Within ML-G0W0 with spin-orbit coupling, LiSr2YHf3ZrO12 (P41) is found to have an estimated bandgap of 6.47 eV.
Within ML-HSE06+D3, BaIn2SiTe2S4 (P3_1) is found to have an estimated bandgap of 2.57 eV.
MgSnB2S6 (R-3) was studied in ML-HSE06, where its estimated bandgap equals 1.87 eV.
Within ML-HSE06, MoB2S4 (P6_3/mmc) is found to have an estimated bandgap of 1.94 eV.
Within ML-HSE06, Tl2GeF6 (Fm-3m) is found to have an estimated bandgap of 5.89 eV.
Within an ML model of an optimally tuned hybrid with spin-orbit coupling, WMoS8 (Pc) is found to have an estimated bandgap of 2.33 eV.
C3H8CuN2O4 (P2_1/c) was studied in ML-HSE06, where its estimated bandgap equals 4.20 eV.
Within ML-HSE06, KCrO3Cl (Pnma) is found to have an estimated bandgap of 4.07 eV.